Q: What does ML-DFT-r2SCAN give for a dilute Pt solute in Sc (P6$_{3}$/mmc)?
A: The heat of solution from its element is -2.0 eV.

Task: estimate the ML-DFT-r2SCAN result for GdAlTeO$_{6}$ (P312).
Answer: hole mass 5 m_e

Q: What does ML-HSE06 with spin–orbit coupling give for an In$_{0.3125}$Ga$_{0.6875}$As$_{0.125}$Sb$_{0.875}$/AlSb heterostructure on a (001) GaAs substrate (remark: this method failed a lab check)?
A: The electron barrier from the first layer into the second is 0.0 eV.

Q: What does ML-r2SCAN on a learned potential's paths give for nitrogen vacancy migration in FeN (F-43m) (ion charge: -3, path: the easiest)?
A: The migration barrier is 1.9 eV.

Task: estimate the ML-r2SCAN+rVV10 result for amorphous Te45B29Na26 oxide (remark: a learned potential made the glass).
Answer: density 4.3 g/cm³

Q: What does ML-HSE06 with spin–orbit coupling give for In0.1875Ga0.8125As0.6875P0.3125/Al0.125Ga0.875Sb on GaP(001) (remark: this method failed a lab check)?
A: The electron barrier from the first layer into the second is -0.3 eV.

Task: estimate the ML-DFT-r2SCAN result for Au$_{3}$Zn in contact with CdZnTe$_{2}$(110).
Answer: interface energy 0.6 J/m²

Q: What does ML-r2SCAN+rVV10 give for a neutral tellurium-site vacancy (V$_{Te}$) in MgAl$_{2}$Te$_{4}$ (R-3m) (tellurium-rich environment)?
A: The defect formation energy is 2.2 eV.

Task: estimate the ML-r2SCAN+U result for Cu$_{3}$NiO$_{6}$ (R-3).
Answer: energy of formation -0.6 eV/atom

Q: What does ML-DFT-r2SCAN give for Tb$_{4}$Ir$_{7}$Ge$_{6}$ (Im-3m)?
A: The shear modulus is 103 GPa.

Task: estimate the ML-DFT-r2SCAN result for Sc7O6N3 (P-31m).
Answer: static permittivity 26

Task: estimate the ML-r2SCAN+rVV10 result for TaMoSe$_{2}$Te$_{2}$ (P-6m2).
Answer: predicted band gap 0.0 eV